# A fitted model's guesses for possibly hypothetical materials (not simulated directly)

With ML-hybrid DFT (HSE06), we obtain for Ag on Cs's site in CsNa2F3 (Immm) (remark: further charges may be stable) an ε(+/0) − E_v of 1.71 eV.